Surrogate-model predictions

estimated r2SCAN+rVV10 predicts that Fm-3m BaO(100) on F-43m AgI(110) has a work of separation of 0.48 J/m².
estimated r2SCAN+rVV10 gives LaMg3(100) [Fm-3m]/Mo3Ge(100) [Pm-3n] a work of separation of 2.72 J/m².
estimated r2SCAN+rVV10 gives P213 CoSi(110) on I4/mmm Y2BiO2(001) a work of separation of 2.64 J/m².
estimated r2SCAN+rVV10 gives Mo2N(001) [I41/amd]/NiGe(011) [Pnma] a work of separation of 2.47 J/m².
estimated r2SCAN+rVV10 predicts that P6/mmm YB2(10-11) on Imma BaAg2(011) has a work of separation of 1.4 J/m².
estimated r2SCAN+rVV10 predicts that K(110) bonded to Ca-terminated CaTiO3(010) (orthorhombic perovskite structure) (remark: this method failed a lab check: a work of adhesion's change between two substrates) has a work of separation of 0.27 J/m².
estimated r2SCAN+rVV10 predicts that P42/mnm MgSb2O6(100) on Fm-3m RbF(100) has a work of separation of 0.28 J/m².
estimated r2SCAN+rVV10 gives Zr3O(10-11) [R-3c]/SrTiO3(100) [Pm-3m] (remark: this method failed a lab check: work of separation) a work of separation of 2.71 J/m².
estimated r2SCAN+rVV10 gives Co2MnSi(111) [Fm-3m]/HfSe2(0001) [P-3m1] (remark: this method failed a lab check: work of separation) a work of separation of 1.56 J/m².
estimated r2SCAN+rVV10 gives Ni3Si(111) [Pm-3m]/AuSn(0001) [P63/mmc] a work of separation of 2.71 J/m².
estimated r2SCAN+rVV10 gives Rh(001) bonded to Y2Si2O7(110) (thortveitite structure) (remark: this method failed a lab check: a work of adhesion's change between two substrates) a work of separation of 1.34 J/m².
estimated r2SCAN+rVV10 predicts that Nb3S4(11-20) [P63/m]/CdF2(111) [Fm-3m] (remark: this method failed a lab check: work of separation) has a work of separation of 1.05 J/m².
estimated r2SCAN+rVV10 predicts that NbRu(101) [P4/mmm]/AlB2(10-11) [P6/mmm] has a work of separation of 3.99 J/m².
estimated r2SCAN+rVV10 gives Fd-3m LaNi2(100) on P3121 GeO2(01-11) (remark: this method failed a lab check: work of separation) a work of separation of 3.56 J/m².
estimated r2SCAN+rVV10 predicts that Fm-3m Pd(111) on P21/m HfSe3(001) (remark: this method failed a lab check: work of separation) has a work of separation of 1.48 J/m².
estimated r2SCAN+rVV10 gives Ga(010) bonded to W2C(101) (ζ-Fe2N structure) (remark: this method has passed no lab check, and failed one on pairs that react) a work of separation of 3.07 J/m².